Estimates, from a fitted model

Right, the ML-estimated coefficient of thermal expansion of La<sub>4</sub>FeBi<sub>2</sub>Se<sub>10</sub> (Pbcm) is 17.0 ×10⁻⁶ K⁻¹.

Right, the ML-estimated total thermal conductivity of MnBS3 is 3.47 W/(m K).

Right, the ML-estimated coefficient of thermal expansion of Y5Ge2As2 is 11.3 ×10⁻⁶ K⁻¹.

Right, the ML-estimated energy gap of Cd<sub>2</sub>C<sub>2</sub>N<sub>2</sub>O<sub>0.95</sub>S<sub>0.05</sub> is 2.94 electronvolts.